Surrogate-model predictions for materials that may not exist:

When Ga2Ir4RuMg (P4/mmm, No. 123) is calculated with ML-r2SCAN, the log moment slope with log volume is 1.36. When Al9FePd (P63/mmc, No. 194) is calculated with ML-r2SCAN, the log moment slope with log volume is 5.61. When Al4NiB7Rh20 (P-4m2, No. 115) is calculated with ML-r2SCAN, the log moment slope with log volume is 1.59. When NiCoCrNbSrO7 (P1, No. 1) is calculated with ML-r2SCAN+rVV10, the log moment slope with log volume is 0.18. We ran ML-r2SCAN on NiFeTiZr3 (F-43m, No. 216) and found that its log moment slope with log volume is 3.67. When Ru2AcSi2 (I4/mmm, No. 139) is calculated with ML-r2SCAN, the log moment slope with log volume is 1.65. When V6MoTc (Cmmm) is calculated with ML-r2SCAN, the log moment slope with log volume is 11.19. When Sr6ReRu2N8 (C2) is calculated with ML-r2SCAN, the log moment slope with log volume is 0.83. We ran ML-r2SCAN+U on Mg3Mo4P6O24 (P-1, No. 2) and found that its log moment slope with log volume is 0.11. We ran ML-r2SCAN on MoSn2Cu2V2Zr (Pmm2, No. 25) and found that its log moment slope with log volume is 4.02. We ran ML-r2SCAN+U+rVV10 on MnMgF6 (C2/m, No. 12) and found that its log moment slope with log volume is 0.07. We ran ML-r2SCAN on Se3Ni5 (Cmmm, No. 65) and found that its log moment slope with log volume is 5.52. We ran ML-r2SCAN+U on Co3O2F4 (P21/c, No. 14) and found that its log moment slope with log volume is 0.12. We ran ML-r2SCAN on ZnMnZr2 (P4/mmm, No. 123) and found that its log moment slope with log volume is 1.21. When Al6Mn3Y2Ge4 (Cmmm, No. 65) is calculated with ML-r2SCAN, the log moment slope with log volume is 1.91. We ran ML-r2SCAN+U+rVV10 on (NH4)2Mn3O8 (P4bm) and found that its log moment slope with log volume is 0.15. When SrCeI4 (C2/c) is calculated with ML-r2SCAN+U, the log moment slope with log volume is 0.11. When Mn2CO4 (Pbam) is calculated with ML-r2SCAN+U, the log moment slope with log volume is 0.10. When CsMn3Al3AgPt6 (Fm-3m) is calculated with ML-r2SCAN, the log moment slope with log volume is 0.25. When AuIr2Sn2Sr12 (C2/c, No. 15) is calculated with ML-r2SCAN, the log moment slope with log volume is 0.28. When PdMn4Ta3 (P4/mmm, No. 123) is calculated with ML-r2SCAN, the log moment slope with log volume is 1.42. We ran ML-r2SCAN on Ga3NiZr4 (Pmm2, No. 25) and found that its log moment slope with log volume is 2.17. We ran ML-r2SCAN+U on MnCs2F6 (P63mc, No. 186) and found that its log moment slope with log volume is 0.05. When Ce3NbSe2O14 (P43212) is calculated with ML-r2SCAN, the log moment slope with log volume is 0.22.